crystal & space group & functional & estimated electronic band gap [eV] \\
\hline
Ba3Sr2Al10Ge5 & P-1 & ML-r²SCAN+rVV10 & 0.0 \\
tetragonal ScMg$_{2}$ZrCu$_{2}$Au$_{2}$ & P-4m2 & ML-r2SCAN & 0.0 \\